{"formula": "orthorhombic ordered Na1.5Li1.5BrO", "sg": "I2_12_12_1, No. 24", "xc": "ML-HSE", "ε_inf": 2.71}
{"formula": "Sr3InRhO6", "sg": "R-3c", "xc": "ML-r²SCAN", "ε_inf": 4.46}
{"formula": "rhombohedral Sr7CaMnTi7O24", "sg": "R3m, No. 160", "xc": "ML-r²SCAN+U and HSE06", "ε_inf": 5.23}
{"formula": "monoclinic V(BF4)F", "sg": "C2/c, No. 15", "xc": "ML-HSE", "ε_inf": 1.91}
{"formula": "monoclinic NaLaP2O7", "sg": "P2_1, No. 4", "xc": "ML-r²SCAN", "ε_inf": 2.69}
{"formula": "orthorhombic Sr2Ca3Al16O29", "sg": "Pmn2_1, No. 31", "xc": "ML-r²SCAN", "ε_inf": 2.79}
{"formula": "CsLa(SeO3)Br2", "sg": "P-1", "xc": "ML-HSE", "ε_inf": 2.91}
{"formula": "ZnF2", "sg": "P42/mnm", "xc": "ML-HSE", "ε_inf": 2.28}
{"formula": "orthorhombic NaCuHfSeS2", "sg": "Cmcm, No. 63", "xc": "ML-r²SCANh", "ε_inf": 6.64}
{"formula": "tetragonal TeSeO4", "sg": "P4_2/m, No. 84", "xc": "ML-HSE", "ε_inf": 3.99}
{"formula": "kesterite Ag2FeSnS4", "xc": "ML-r²SCAN", "ε_inf": 8.2}
{"formula": "Y3Sb5O12", "sg": "I213", "xc": "ML-HSE", "ε_inf": 4.45}
{"formula": "monoclinic Na2TiS3", "sg": "C2/m, No. 12", "xc": "ML-r²SCAN and r²SCAN+rVV10", "ε_inf": 7.26}
{"formula": "tetragonal Zn3SiP2Br4", "sg": "P-4m2, No. 115", "xc": "ML-r²SCAN and r²SCAN+rVV10", "ε_inf": 4.90}
{"formula": "monoclinic KTl2VMoCl7", "sg": "Cc, No. 9", "xc": "ML-r²SCAN+U+rVV10 and HSE06", "ε_inf": 3.52}
{"formula": "trigonal Sc2MoO6", "sg": "P-31m, No. 162", "xc": "ML-r²SCAN", "ε_inf": 6.31}